Estimates, from a fitted model

For each compound: ML-estimated Debye temperature [K]; ML-estimated formation enthalpy [eV/atom]; ML-estimated indentation hardness [GPa]; ML-estimated average atomic volume [Å³]
W2Cu4ZrHf4, 290, -0.16, 5.8, 17.23
Nb4Pd9La, 300, -0.44, 4.61, 16.40
Cl7Zr3, 260, -1.98, 3.01, 23.2
Bi2Rh3.465V0.035S2, 200, -0.39, 3.40, 18.79
In13La3Co4, 240, -0.33, 3.28, 22.0
Al9Co2Sn, 450, -0.29, 6.2, 16.22
SrMg9Ni5Ge4, 390, -0.37, 5.6, 17.88
FeHfSb2, 270, -0.36, 3.89, 20.5
MoSb, 340, -0.07, 5.4, 19.52
H2Ni0.3Pt0.7, 300, 0.03, 3.39, 7.53
BaNi0.1Pd0.9Si3, 360, -0.52, 6.0, 19.74
NbY3C4, 540, -0.62, 12.3, 14.72
SnAg2Sc, 230, -0.40, 2.02, 19.35
Bi0.6Zn0.4, 130, -0.04, 1.33, 27.4
RbSi4Mo2, 370, -0.26, 7.9, 18.60
Au5HoSr7Te3, 170, -1.12, 1.76, 30.3
Fe4S3O4, 440, -1.11, 5.1, 13.40
KN (P4/mmm), 260, -0.12, 1.03, 21.9
LaYSe2O, 260, -2.83, 3.60, 22.8
ScLaSSeO (P4/nmm), 300, -2.90, 4.31, 20.5
Fe4CaAs12 skutterudite, 400, -0.33, 7.5, 16.88
Zn0.96In0.04, 320, -0.05, 1.81, 15.50
Si0.99Ge0.01, 620, -0.07, 9.9, 20.1
Cu0.82Sn0.18Te2 (P-3m1), 190, -0.13, 2.04, 26.6
Zn3S2Se, 310, -1.00, 1.80, 20.7
Rh4Ce11S9, 250, -1.82, 3.92, 23.6
ScYbGe6, 320, -0.47, 3.05, 18.81
SbAlTe3 (Cc), 160, -0.35, 1.19, 32.0
Fe4Al2Zr2BaSi7, 520, -0.55, 10.1, 15.50
Zr4Ti2O, 290, -0.92, 5.1, 18.50
MgSb, 250, -0.37, 1.89, 27.2
SrGa0.22Al0.78Ge, 280, -0.55, 3.65, 25.1